{"formula": "CaYRhHf", "sg": "F-43m, #216", "case": "neutral Y vacancy, Y-rich", "xc": "ML-r²SCAN", "defect formation enthalpy ΔHf [eV]": 1.29}
{"formula": "Ga₄TiO₈", "sg": "C2/m, #12", "case": "neutral Ti vacancy, Ti-rich", "xc": "ML-r²SCAN", "defect formation enthalpy ΔHf [eV]": 15.39}
{"formula": "Nb₃S₄", "sg": "P6₃/m, #176", "case": "neutral Nb vacancy, Nb-rich", "xc": "ML-r²SCAN", "defect formation enthalpy ΔHf [eV]": 2.46}
{"formula": "SrWC2", "sg": "Amm2", "case": "neutral C vacancy, C-rich", "xc": "ML-r²SCAN", "defect formation enthalpy ΔHf [eV]": 1.12}
{"formula": "Ba4RaSrO6", "sg": "P-1", "case": "neutral Ba vacancy, Ba-rich", "xc": "ML-r²SCAN", "defect formation enthalpy ΔHf [eV]": 6.48}
{"formula": "sodium tetrathioarsenate", "sg": "Cmc2₁, #36", "case": "neutral S vacancy, S-rich", "xc": "ML-r²SCAN", "defect formation enthalpy ΔHf [eV]": 0.82}
{"formula": "Pa3HfCu2Pd6", "sg": "P6/mmm", "case": "neutral Cu vacancy, Cu-rich", "xc": "ML-r²SCAN", "defect formation enthalpy ΔHf [eV]": 1.24}
{"formula": "DyHfN₂I", "sg": "P3m1, #156", "case": "neutral N vacancy, N-rich", "xc": "ML-r²SCAN", "defect formation enthalpy ΔHf [eV]": 3.72}
{"formula": "LiMgAlSe₃", "sg": "P2₁, #4", "case": "neutral Al vacancy, Al-rich", "xc": "ML-r2SCAN+rVV10", "defect formation enthalpy ΔHf [eV]": 5.48}
{"formula": "SrMgHf₇O₁₆", "sg": "R3, #146", "case": "neutral O vacancy, O-rich", "xc": "ML-r²SCAN", "defect formation enthalpy ΔHf [eV]": 6.46}
{"formula": "CuAlSi", "sg": "P6₃/mmc, #194", "case": "neutral Al vacancy, Al-rich", "xc": "ML-r²SCAN", "defect formation enthalpy ΔHf [eV]": -0.20}
{"formula": "NiMg₂Be₃", "sg": "P-3m1, #164", "case": "neutral Ni vacancy, Ni-rich", "xc": "ML-r²SCAN", "defect formation enthalpy ΔHf [eV]": 2.09}